Estimated by a model fitted to DFT

{"formula": "Y(0001)/NaCl(110) (rock salt type)", "xc": "surrogate r2SCAN+rVV10", "remark": "this method failed a lab check: a work of adhesion's change between two substrates", "work of separation [J/m²]": 0.76}
{"formula": "R-3m Tl2O(0001) on Pnnm InS(101)", "xc": "surrogate r2SCAN+rVV10", "work of separation [J/m²]": 0.46}
{"formula": "Pm-3m PdCu3(110) on P4/nmm NdOBr(001)", "xc": "surrogate r2SCAN+rVV10", "remark": "this method failed a lab check: work of separation", "work of separation [J/m²]": 0.52}
{"formula": "I4/mmm SrGa4(103) on P4/mmm MnIr(110)", "xc": "surrogate r2SCAN+rVV10", "work of separation [J/m²]": 2.96}
{"formula": "cubic PdCu3(100) on hexagonal BaAg5(11-21)", "xc": "surrogate r2SCAN+rVV10", "work of separation [J/m²]": 2.44}
{"formula": "hexagonal Re(0001) on tetragonal PtS(112)", "xc": "surrogate r2SCAN+rVV10", "remark": "this method failed a lab check: work of separation", "work of separation [J/m²]": 2.93}
{"formula": "rhombohedral Sb(01-15) on tetragonal YSi2(001)", "xc": "surrogate r2SCAN+rVV10", "work of separation [J/m²]": 0.81}
{"formula": "hexagonal Co(10-10) on hexagonal Be(0001)", "xc": "surrogate r2SCAN+rVV10", "work of separation [J/m²]": 4.19}
{"formula": "I4/mmm TiAl3(001) on Fd-3m TiW(111) [bcc (111)]", "xc": "surrogate r2SCAN+rVV10", "work of separation [J/m²]": 3.92}
{"formula": "tetragonal Sr4As2O(001) on orthorhombic Ba2ZnAs2(010)", "xc": "surrogate r2SCAN+rVV10", "work of separation [J/m²]": 1.05}
{"formula": "K(110) on MgF2(100) (rutile structure)", "xc": "surrogate r2SCAN+rVV10", "remark": "this method failed a lab check: a work of adhesion's change between two substrates", "work of separation [J/m²]": 0.39}
{"formula": "cubic LaZn(110) on cubic Cu3Au(110)", "xc": "surrogate r2SCAN+rVV10", "work of separation [J/m²]": 2.87}
{"formula": "In(101) on Mo2N(101) (anti-anatase structure)", "xc": "surrogate r2SCAN+rVV10", "remark": "this method has passed no lab check, and failed one on pairs that react", "work of separation [J/m²]": 2.19}
{"formula": "Fm-3m Pd(111) on Pnma Pt2Ge3(100)", "xc": "surrogate r2SCAN+rVV10", "work of separation [J/m²]": 3.57}
{"formula": "P63/mmc ScAl3C3(10-10) on Fm-3m CdO(100)", "xc": "surrogate r2SCAN+rVV10", "work of separation [J/m²]": 1.64}
{"formula": "cubic Laves phase YPt2(100) on cubic ScSe(100)", "xc": "surrogate r2SCAN+rVV10", "work of separation [J/m²]": 2.02}